Neural-network predictions for possibly hypothetical materials (not simulated directly).

[ML-r2SCAN] Au2RuNbO6 in I212121: V/N = 13.2 Å³ per atom
[ML-r2SCAN + spin-orbit coupling] ZnInPSe in R3m: SOC-induced valence-band spin splitting = 0.03 meV